Machine-learning estimates, not calculations

## HfB12(111) [Fm-3m] deposited on ZnTe(110) [F-43m]
surrogate r2SCAN+rVV10 results
remark: this method failed a lab check: work of separation
work of separation: 1.2 J/m²

## Al(100) [Fm-3m] deposited on CuAl2(101) [I4/mcm]
surrogate r2SCAN+rVV10 results
work of separation: 2 J/m²

## I41md TaP(001) on P63/mmc Zr(10-11)
surrogate r2SCAN+rVV10 results
work of separation: 4.8 J/m²

## P4/mmm TaRu(101) on P-62m SrAs(10-10)
surrogate r2SCAN+rVV10 results
remark: this method failed a lab check: work of separation
work of separation: 2.1 J/m²

## Fm-3m ZrB12(110) on Pmmn TaNi3(010)
surrogate r2SCAN+rVV10 results
work of separation: 5 J/m²

## Mo2GaC(10-10) [P6_3/mmc] deposited on TiRe(110) [Pm-3m]
surrogate r2SCAN+rVV10 results
work of separation: 4.1 J/m²

## Al(100) [Fm-3m] deposited on MnSb(10-11) [P6_3/mmc]
surrogate r2SCAN+rVV10 results
work of separation: 2 J/m²

## I-42d AgGaTe2(110) on P-3m1 Ge2Sb2Te5(0001)
surrogate r2SCAN+rVV10 results
work of separation: 0.2 J/m²

## CuI(100) [F-43m] deposited on BaHfN2(001) [P4/nmm]
surrogate r2SCAN+rVV10 results
work of separation: 1.1 J/m²

## P63/mmc Ti2AlC(0001) on P42/mnm IrO2(101)
surrogate r2SCAN+rVV10 results
work of separation: 6.4 J/m²

## Cr(110) on LaGaO3(010) (orthorhombic perovskite structure)
surrogate r2SCAN+rVV10 results
remark: this method failed a lab check: a work of adhesion's change between two substrates
work of separation: 3 J/m²

## TiH2(101) [I4/mmm] deposited on NbIr3(100) [Pm-3m]
surrogate r2SCAN+rVV10 results
work of separation: 4.4 J/m²

## ScAlN2(100) [Pmc2_1] [wurtzite (11-20)] deposited on YNiSb(110) [F-43m]
surrogate r2SCAN+rVV10 results
work of separation: 1.7 J/m²

## I4/m Hf5Te4(100) on Fm-3m TiN(100)
surrogate r2SCAN+rVV10 results
work of separation: 0.6 J/m²

## Fm-3m TaC(100) on Fm-3m Cu(111)
surrogate r2SCAN+rVV10 results
work of separation: 2.4 J/m²

## Ni3N(10-11) [P6_322] deposited on Co2AlSi2(01-11) [P-3m1]
surrogate r2SCAN+rVV10 results
work of separation: 4.1 J/m²

## Co(0001) [P6_3/mmc] deposited on GaP(111)A [F-43m]
surrogate r2SCAN+rVV10 results
remark: this method failed a lab check: work of separation
work of separation: 2.7 J/m²

## Nb3B2(100) [P4/mbm] deposited on YPO4(100) [I4_1/amd]
surrogate r2SCAN+rVV10 results
remark: this method failed a lab check: work of separation
work of separation: 1.8 J/m²

## Pnma SnSe(100) on Immm LiC(011)
surrogate r2SCAN+rVV10 results
work of separation: 0.4 J/m²

## Be(0001) [P6_3/mmc] deposited on PtGe(001) [Pnma]
surrogate r2SCAN+rVV10 results
work of separation: 2.2 J/m²

## Mg(10-11) [P6_3/mmc] deposited on Ga(001) [Cmce]
surrogate r2SCAN+rVV10 results
work of separation: 1.5 J/m²

## Nb5Ge3(110) [I4/mcm] deposited on HfO2(100) [P4_2/nmc]
surrogate r2SCAN+rVV10 results
remark: this method failed a lab check: work of separation
work of separation: 2.2 J/m²

## P63/mmc NiSb(10-10) on I4/mmm Tb2O2Te(102)
surrogate r2SCAN+rVV10 results
remark: this method failed a lab check: work of separation
work of separation: 0.8 J/m²

## Ta5Si3(110) [I4/mcm] deposited on Cr(110) [Im-3m]
surrogate r2SCAN+rVV10 results
work of separation: 4.1 J/m²